Predictions of a model fitted to DFT (not calculations)

Crystal & Space group & System & Functional & Remark & Result \\
\hline
amorphous Ge44Si12Te25Se19 & - & - & ML-DFT-HSE06 & a learned potential made the glass & predicted band gap (tail states excluded) 1.51 eV \\
amorphous Si76Al24 oxynitride with 66% N & - & - & ML-r2SCAN with HSE06's shift & a learned potential made the glass; this method failed a lab check & predicted Tauc gap 4.94 eV \\
orthorhombic LiFe₂Cl₄ & Imma & - & ML-DFT-r2SCAN & - & ΔE_f -1.29 eV per atom \\
Ta & Im-3m & dilute Mg solute & ML-DFT-r2SCAN & - & heat of solution ΔH_sol from the pure element 1.17 eV \\